# A fitted model's guesses for known or invented materials (not first-principles results)

| Formula | Method | Remark | Work of separation W_sep [J/m^2] |
|---|---|---|---|
| BiTaO4(010) (Pnna) on CaNb2O6(100) (Pbcn) | ML-r2SCAN+rVV10 | this method failed a lab check | 1.84 |
| Im-3m Nb(110) on I4/mmm Pa(110) | ML-r2SCAN+rVV10 | this method failed a lab check | 3.79 |
| TiC(100) (Fm-3m) on Zr5Al3C(10-10) (P63/mcm), coincidence cell 2 | ML-r2SCAN+rVV10 | this method failed a lab check | 2.65 |
| Mo(111) (Im-3m) on Cu3NbS4(100) (P-43m) | ML-r2SCAN+rVV10 | this method failed a lab check | 2.11 |
| Pm-3m HoTl(110) on P63/mmc GaS(0001) | ML-r2SCAN+rVV10 | this method failed a lab check | 0.71 |
| CdSe(110) (F-43m) on KErS2(10-14) (R-3m) | ML-r2SCAN+rVV10 | this method failed a lab check | 0.50 |
| I4/m Nb5Te4(100) on I41md NbP(001) | ML-r2SCAN+rVV10 | this method failed a lab check | 1.92 |
| I4/mmm MoSi2(101) on Amm2 BaTiO3(010) | ML-r2SCAN+rVV10 | this method failed a lab check | 1.35 |
| Cu2CdSnTe4(101) (I-42m) on ZnCN2(100) (I-42d) | ML-r2SCAN+rVV10 | this method failed a lab check | 0.55 |
| CsPbBr3(110) (Pm-3m) on ZnSe(110) (F-43m) | ML-r2SCAN+rVV10 | this method failed a lab check | 0.33 |
| Pd(111) (Fm-3m) on MgF2(100) (P42/mnm) | ML-r2SCAN+rVV10 | this method failed a lab check | 0.45 |
| NbSb2(001) (C2/m) on Cu2ZnSiS4(010) (Pmn21) | ML-r2SCAN+rVV10 | this method failed a lab check | 1.39 |
| P-1 CaGe2O5(100) on P-4m2 InGaP2(100) [zincblende (110)] | ML-r2SCAN+rVV10 | this method failed a lab check | 1.01 |
| LaOS(111) (Cmce) on RbErO2(10-14) (R-3m) | ML-r2SCAN+rVV10 | this method failed a lab check | 0.83 |
| HoHg(110) (Pm-3m) on NiS(11-20) (R3m) | ML-r2SCAN+rVV10 | this method failed a lab check | 2.88 |
| ZrW2(111) (Fd-3m) on CuInSe2(101) (I-42d), coincidence cell 2 | ML-r2SCAN+rVV10 | this method failed a lab check | 3.08 |